formula & space group & system & functional & remark & result \\
\hline
Na4Be2Si2H2O9 & P1 & - & ML-r2SCAN & without LO-TO splitting & highest Γ-point phonon frequency 2823 1/cm \\
TiCr$_3$Na$_3$S$_8$ & R$\bar{3}$m & - & ML-r2SCAN+rVV10 & without LO-TO splitting & highest Γ-point phonon frequency 354 1/cm \\
amorphous Al$_{0.7}$Y$_{0.19}$La$_{0.08}$Ga$_{0.03}$O$_{1.5}$ & - & - & an ML model of a learned potential & - & specific mass 3.8 g cm⁻³ \\
amorphous Ti$_{0.82}$Si$_{0.18}$O$_2$ & - & - & ML-r2SCAN & a learned potential made the glass & formation energy -2.8 eV/atom \\
amorphous Co$_{17}$Ni$_{39}$P$_{29}$Ta$_{15}$ & - & - & ML-r2SCAN & a learned potential made the glass & formation energy -0.4 eV/atom \\
α-tantalum & - & Ga in dilute solid solution & ML-r2SCAN & - & solution energy E$_{sol}$ (elemental solute reference) -0.4 eV \\
Ti$_3$HfRa$_3$BaO$_{12}$ & Cm & Cl dopant on an O site (ClO) & ML-HSE06 & further charges may be stable & acceptor ionization energy (-/0) 4.0 eV \\
I-42d MgGeP2(110) on I4/mmm Bi2O2Te(103) & - & - & ML-r2SCAN+rVV10 with HSE06 band edges & - & band offset VBM(MgGeP$_2$) − VBM(Bi$_2$O$_2$Te) -0.4 eV \\
largely disordered La$_3$Cr on top of zirconia, with 7 O/nm² at the interface & - & - & ML-r2SCAN & a learned potential made the glass & work of adhesion W$_{ad}$ for rigid separation 4.0 J/m2 \\
SrCaSi (100) (Pnma) with a palladium diarsenide (110) (Pa$\bar{3}$) overlayer & - & - & ML-r2SCAN+rVV10 & this method failed a lab check & interface separation energy 1.7 J/m2 \\
La$_3$ThZn$_7$SiPt$_5$ & P3m1 & - & ML-r2SCAN & - & room-temperature resistivity 56 μΩ cm \\
amorphous Ge18Sb8Te66S8 & - & - & ML-r2SCAN+rVV10 & a learned potential made the glass & gravimetric density 5.3 g cm⁻³ \\